These calculated values have been blurred a little, so none is exact

approximate HSE06 gives Al on Hf's site next to La on Zr's site in Hf0.5Zr0.5O2 in hafnia's polar orthorhombic form, with Hf and Zr in alternate (001) planes (remark: the host may rearrange around Al_Hf–La_Zr(+1); a lower state of Al_Hf–La_Zr(+1) may be missing; Al_Hf–La_Zr can rearrange into a lower defect; the host may rearrange around La_Zr(+1)) a fixed-charge binding energy (q = +1) of 1.9 eV.